Estimated by a model fitted to DFT

ML-r2SCAN+rVV10 gives BaNb₄O₆(001) on top of Ta₂B(211) an interfacial work of separation of 2.27 J/m^2.
ML-r2SCAN+rVV10 gives RuAs₂(101) on top of CdO(100) an interfacial work of separation of 1.11 J/m^2.
ML-r2SCAN+rVV10 predicts that the Sc(0001)/Si-terminated W₅Si₃(110) interface (remark: this method has passed no lab check, and failed one on pairs that react) has an interfacial work of separation of 3.55 J/m^2.
ML-r2SCAN+rVV10 gives RbSmSe₂(101̄4) on top of Ge(100) an interfacial work of separation of 0.66 J/m^2.
ML-r2SCAN+rVV10 gives Fd-3m Ge(100) on Fdd2 Sr3P4(110) an interfacial work of separation of 1.18 J/m^2.
ML-r2SCAN+rVV10 predicts that HfS₂(0001) on top of CaCrO₄(100) has an interfacial work of separation of 0.31 J/m^2.
ML-r2SCAN+rVV10 predicts that TiW(100) [bcc (100)] on top of Ru(101̄0) has an interfacial work of separation of 5.34 J/m^2.
ML-r2SCAN+rVV10 gives Sb₂Te(0001) on top of α-W(110) an interfacial work of separation of 2.04 J/m^2.
ML-r2SCAN+rVV10 gives Pt(100) on top of PtP₂(100) (remark: this method failed a lab check: work of separation) an interfacial work of separation of 3.73 J/m^2.
ML-r2SCAN+rVV10 gives F-43m BeTe(110) on P42/mnm SnO2(100) an interfacial work of separation of 1 J/m^2.
ML-r2SCAN+rVV10 predicts that Pnma Co2Si(101) on R3m Sb2TeSe2(0001) (remark: this method failed a lab check: work of separation) has an interfacial work of separation of 1.55 J/m^2.
ML-r2SCAN+rVV10 predicts that Fd-3m LaNi2(110) on Fm-3m Ag(100) has an interfacial work of separation of 2.25 J/m^2.
ML-r2SCAN+rVV10 predicts that YAg(111) on top of Nd₂O₂S(0001) (remark: this method failed a lab check: work of separation) has an interfacial work of separation of 1.4 J/m^2.
ML-r2SCAN+rVV10 predicts that YAg(111) on top of Sb(0001) has an interfacial work of separation of 2.01 J/m^2.
ML-r2SCAN+rVV10 gives Pm-3m LuPd(110) on R-3m Sr2NBr(10-14) (remark: this method failed a lab check: work of separation) an interfacial work of separation of 0.89 J/m^2.
ML-r2SCAN+rVV10 gives Pm-3m NdZn(110) on P63/mmc Cr2AlC(0001) an interfacial work of separation of 3.4 J/m^2.
ML-r2SCAN+rVV10 gives Pmn21 WTe2(001) on C2/m ZnV2O6(001) (remark: this method failed a lab check: work of separation) an interfacial work of separation of 0.21 J/m^2.
ML-r2SCAN+rVV10 gives PtGe(001) on top of La₃TaO₇(001) (remark: this method failed a lab check: work of separation) an interfacial work of separation of 1.55 J/m^2.
ML-r2SCAN+rVV10 predicts that SiO₂(001) (I4̄2d) on top of LiCl(100) has an interfacial work of separation of 1.04 J/m^2.
ML-r2SCAN+rVV10 predicts that ThN(111) on top of rhombohedral LaAlO₃(0001) (remark: this method failed a lab check: work of separation) has an interfacial work of separation of 1.37 J/m^2.
ML-r2SCAN+rVV10 gives TaSb₂(101̄) on top of Bi₄Se₃(0001) an interfacial work of separation of 0.46 J/m^2.
ML-r2SCAN+rVV10 gives Nb₅B₆(010) on top of ZnSiN₂(010) (remark: this method failed a lab check: work of separation) an interfacial work of separation of 3.01 J/m^2.
ML-r2SCAN+rVV10 gives TaS₂(0001) on top of Sr₂Nb₅O₉(001) an interfacial work of separation of 1.78 J/m^2.
ML-r2SCAN+rVV10 predicts that HfB₂(112̄0) on top of SnWO₄(010) (remark: this method failed a lab check: work of separation) has an interfacial work of separation of 1.67 J/m^2.